1. Cs3SbF8 [P63mc]: ML-DFT-r2SCAN hole mass 11 m_e
2. ZrGa on InAlAs2(001): ML-DFT-r2SCAN interface energy -0.1 J/m²
3. (011) Ga4PtW surface [F222, #22], from the bulk band edges: ML-DFT-r2SCAN ionization potential 4.6 eV
4. Ga2CoMn [P4/mmm, #123]: ML-DFT-r2SCAN predicted band gap 0.0 eV
5. Fe12PtSe2 [P312], (10-10) surface: ML-DFT-r2SCAN surface energy 1.2 J/m²
6. RaV4O8 [C2/m], (10-1) surface: ML-r²SCAN+U surface energy 0.7 J/m²
7. Na2IO4H [Pmn21, #31]: ML-PBE0 (remark: without LO-TO splitting) top optical phonon 3735 cm⁻¹
8. Ga2InNi2 [P63/mmc, #194]: ML-DFT-r2SCAN bulk modulus 119 GPa
9. Mg(ClO4)2 [P21/c], O vacancy, in the growth that favours it most: ML-r²SCAN+rVV10 with HSE06 band edges (remark: further charges may be stable) formation energy with Fermi level in mid gap 0.8 eV
10. C10H18Cl4CoBr2O2 [P-1, #2]: ML-r²SCAN+rVV10 energy of formation -0.4 eV per atom
11. (10-11) Ga4BaO7 surface [P63/m, #176], from the bulk band edges: ML-DFT-HSE06 ionization potential 7.4 eV
12. Ga2Nb3YBa2O12 [P21, #4]: ML-DFT-r2SCAN predicted band gap 0.6 eV
13. Fe3Ba3SbSi2O14 [P4/nmm, #129]: ML-r²SCAN+U hole mass 4 m_e
14. NpY2K2Se6 [P21/m, #11]: ML-r²SCAN+rVV10 mean electron mass 8 electron masses
15. (010) lithium metasilicate surface [Cmc21, #36]: ML-DFT-r2SCAN ionization potential 6.3 eV
16. Rb2GeSe3 [Cmcm, #63]: ML-DFT-r2SCAN energy of formation -1.0 eV per atom
17. Zn3Pt3Fe2 [Immm, #71]: ML-DFT-r2SCAN energy of formation -0.4 eV per atom
18. Pm-3m LuPd(110) on P63/mmc InGaO3(0001): ML-r²SCAN+rVV10 (remark: this method failed a lab check) work of separation 3.1 J/m²
19. MgAl2O4(100)/GdTaO4(001) interface: ML-r²SCAN+rVV10 (remark: this method failed a lab check) work of separation 2.9 J/m²
20. GaNiLu2 [F-43m, #216]: ML-r²SCAN, quasi-harmonic to first order mean linear thermal expansion at 300 K by r2SCAN 15 10⁻⁶/K
21. La2Ni4Sn3Sb [P-4m2], (111) surface: ML-DFT-r2SCAN surface energy 1.1 J/m²
22. CuScAlBS2 [P3m1]: ML-DFT-r2SCAN predicted band gap 0.0 eV
23. AgNa2I3 [Cc, #9]: ML-r²SCAN+rVV10 mean electron mass 0.3 electron masses
24. MgEr2SnN4 [I-4], (100) surface: ML-r²SCAN+rVV10 (remark: 4f levels left out) ionization potential 3.8 eV